# A fitted model's guesses for known or invented materials (not first-principles results)

[ML-HSE06 on a learned potential's paths] La2OS2 (I41md, tetragonal), La hopping between interstitial positions, ion charge: 3, path: the easiest: E_mig = 1.33 eV
[ML-r²SCAN+rVV10 on a learned potential's paths] Zr3Te4 (C2/m, monoclinic), Te vacancy diffusion, path: the easiest: E_mig = 1.50 eV
[ML-HSE06 on a learned potential's paths] In2Se2S (R3m, rhombohedral), S hopping between interstitial positions, path: the easiest: E_mig = 0.63 eV
[ML-r²SCAN on a learned potential's paths] nitrogen (Fd-3m, cubic), N vacancy diffusion, path: the easiest: E_mig = 0.99 eV
[ML-r²SCAN on a learned potential's paths] V2Fe4B3AuC (R-3m, rhombohedral), C vacancy diffusion, path: the easiest: E_mig = 2.91 eV
[ML-r²SCAN on a learned potential's paths] Zr5Te15Pd32 (P1, triclinic), Te vacancy diffusion, path: the easiest: E_mig = 1.44 eV
[ML-r²SCAN on a learned potential's paths] LiTa3N4 (P-3m1, trigonal), Li hopping between interstitial positions, path: the easiest: E_mig = 0.82 eV
[ML-r²SCAN on a learned potential's paths] Sc3AlN4 (P-43m, cubic), N hopping between interstitial positions, ion charge: 2, path: the easiest: E_mig = 1.49 eV
[ML-r²SCAN+U on a learned potential's paths] BaLaMn2Te6 (P4/mmm, tetragonal), Te vacancy diffusion, path: the easiest: E_mig = 0.57 eV
[ML-HSE06 on a learned potential's paths] Be9Zn6Cd2Hg3S20 (Pna21, orthorhombic), Be vacancy diffusion, ion charge: 2, path: the easiest: E_mig = 1.56 eV
[ML-r²SCAN on a learned potential's paths] AlP2 (R-3m, rhombohedral), P vacancy diffusion, path: the easiest: E_mig = 0.83 eV
[ML-r²SCAN on a learned potential's paths] KNaTiF6 (F-43m, cubic), F vacancy diffusion, ion charge: -1, path: the easiest: E_mig = 0.13 eV